Rough figures, taken from calculations and perturbed at random.

Using approximate HSE06 hybrid DFT, we find that the transition level below conduction band (+1/0) for Bi on Si's site next to interstitial Si in diamond cubic Si (Fd-3m) is 0.56 eV.
System: the O vacancy paired with an As atom occupying a Si lattice site ($\mathrm{V_{O}}$–$\mathrm{As_{Si}}$) in low quartz (O$_{2}$Si) (remark: at or just beyond a band edge in HSE06); functional: approximate PBE0; transition level below conduction band (-1/-2): about 0.5 eV.
The predicted transition level below conduction band (-1/-3) for N on As's site next to a vacancy of As in zinc-blende GaAs (F-43m) (remark: N_As–v_As(-3) can rearrange into a lower defect; N_As–v_As can rearrange into a lower defect; at or just beyond a band edge in HSE06), using approximate HSE06 hybrid DFT, is about -0.08 eV.
Turning to a F atom occupying an O lattice site paired with a F atom occupying an O lattice site ($\mathrm{F_{O}}$–$\mathrm{F_{O}}$) in theta-Al$_{2}$O$_{3}$ (C2/m), the approximate HSE06 hybrid DFT transition level below conduction band (0/-1) amounts to about 0.13 eV.
Evaluating the transition level below conduction band (+3/+2) for a C atom occupying a N lattice site paired with an As atom occupying a N lattice site ($\mathrm{C_{N}}$–$\mathrm{As_{N}}$) in wurtzite GaN with approximate HSE06 hybrid DFT gives 3.02 eV.
Applied to a Sn atom occupying a Zn lattice site ($\mathrm{Sn_{Zn}}$) in zincite (OZn) (remark: at or just beyond a band edge in HSE06), approximate HSE06 hybrid DFT gives the transition level below conduction band (+1/0) as 0.11 eV.
The transition level below conduction band (-1/-2) that approximate HSE06 hybrid DFT assigns to a Zn atom occupying an Al lattice site paired with a Zn atom occupying an Al lattice site ($\mathrm{Zn_{Al}}$–$\mathrm{Zn_{Al}}$) in alpha-Al$_{2}$O$_{3}$ is 6.16 eV.
Going by approximate HSE06 hybrid DFT, the transition level below conduction band (+1/0) for an O-on-N antisite paired with a B atom occupying a Si lattice site ($\mathrm{O_{N}}$–$\mathrm{B_{Si}}$) in sinoite (N$_{2}$OSi$_{2}$) should be about 6.38 eV.
Next is H in an interstitial position paired with a N atom occupying a Te lattice site ($\mathrm{H_{i}}$–$\mathrm{N_{Te}}$) in zinc-blende TeZn (remark: the host may rearrange around N_Te–H_i(-2)), where approximate HSE06 hybrid DFT puts the transition level below conduction band (0/-2) at -0.46 eV.
Checked the approximate HSE06 hybrid DFT transition level below conduction band (+2/0) for the Si vacancy ($\mathrm{V_{Si}}$) in HfO$_{4}$Si (I4$_{1}$/amd) (remark: v_Si(+2) can rearrange into a lower defect; the host may rearrange around v_Si(+2); v_Si(0) can rearrange into a lower defect; v_Si can rearrange into a lower defect) and got about 7.34 eV.
System: a Ge atom occupying a Si lattice site paired with a B atom occupying a C lattice site ($\mathrm{Ge_{Si}}$–$\mathrm{B_{C}}$) in 4H-CSi; functional: approximate HSE06 hybrid DFT; transition level below conduction band (0/-1): about 2.62 eV.
